Approximate values: calculated results with some random noise added.

Estimated dopant energy on the In sublattice deep inside InP, relative to the primary interface site for Cd in place of Ga or In at the interface of In0.5Ga0.5As on InP(001) (1.43×10¹⁴ per cm²) (approximate HSE06 hybrid DFT): 0.31 eV.
We consider Pb in place of Ge or Si at the interface of Si0.5Ge0.5 on Si(111) (1.95×10¹⁴ per cm²) (remark: the alloy is an ordered stand-in), for which the approximate r2SCAN meta-GGA dopant energy on the Ge sublattice deep inside Si0.5Ge0.5, relative to the primary interface site is 0.05 eV.
Note on Na_i at the Ge/Si(110) heterointerface (1.59×10¹⁴ cm⁻²): E(interstitial in Ge interior) − E(main interface site) with approximate r2SCAN meta-GGA is 0.0 eV.
If you need the site energy when replacing silicon in the second atomic layer of Si0.5Ge0.5, with the main interface site taken as zero for substitutional Al on Ge or Si sites at the Si0.5Ge0.5/Si(001) interface (1.69×10¹⁴ cm⁻²) (remark: the alloy is an ordered stand-in), approximate r2SCAN meta-GGA gives about 0.0 eV.
For antimony substituted for arsenic at the interface of In0.25Ga0.75As grown on GaAs(001) (1.56×10¹⁴ cm⁻²), the energy on the As site in the first atomic layer of In0.25Ga0.75As relative to the main interface site at the approximate r2SCAN meta-GGA level of theory is 0.04 eV.
Within the approximate r2SCAN meta-GGA approximation, the E(interstitial in Si interior) − E(main interface site) for N replacing Ge or Si at the interface between Ge and the Si(110) substrate (1.59×10¹⁴ cm⁻²) (remark: another sort of site lies lower) takes the value -0.26 eV.
When Cu_i at the Ge/Si(111) heterointerface (1.95×10¹⁴ cm⁻²) (remark: another sort of site lies lower) is treated with approximate r2SCAN meta-GGA, the E(interstitial in Ge interior) − E(main interface site) is about 0.61 eV.
The value we adopt for the approximate HSE06 hybrid DFT dopant energy on the Ga sublattice deep inside GaN, relative to the primary interface site of a substitutional In impurity (Al or Ga site) at the AlN/GaN(0001) interface (2.85×10¹⁴ cm⁻²) is 0.2 eV.
Going by approximate r2SCAN meta-GGA, the site energy when replacing silicon in the second atomic layer of Si0.5Ge0.5, with the main interface site taken as zero for substitutional Be on Ge or Si sites at the Si0.5Ge0.5/Si(001) interface (1.69×10¹⁴ cm⁻²) (remark: the alloy is an ordered stand-in) should be -0.02 eV.
For C in place of Ge or Si at the interface of Si0.5Ge0.5 on Si(110) (1.19×10¹⁴ per cm²) (remark: the alloy is an ordered stand-in), we find the approximate HSE06 hybrid DFT site energy when replacing a host atom in the second silicon atomic layer, with the main interface site taken as zero to be 0.06 eV.
Estimated energy with respect to the main interfacial site when substituting for phosphorus in the fourth atomic layer of InP for a substitutional Sb impurity (As or P site) at the In0.5Al0.5As/InP(001) interface (1.43×10¹⁴ cm⁻²) (approximate r2SCAN meta-GGA): 0.02 eV.
Note on a substitutional Sc impurity (Al or In site) at the In0.5Al0.5As/InP(001) interface (1.43×10¹⁴ cm⁻²): dopant energy on the Al sublattice deep inside In0.5Al0.5As, relative to the primary interface site with approximate r2SCAN meta-GGA is 0.2 eV.
Result for Be replacing Ge or Si at the interface between Ge and the Si(111) substrate (1.95×10¹⁴ cm⁻²), approximate r2SCAN meta-GGA level, energy on the substitutional site in the first atomic layer of Si relative to the main interface site: 0.63 eV.
The table lists the approximate HSE06 hybrid DFT interstitial site energy at the interface, referenced to the main interface site for Cu as an interstitial at the interface of Ge on Si(110) (1.59×10¹⁴ per cm²) (remark: another sort of site lies lower) as 0.0 eV.
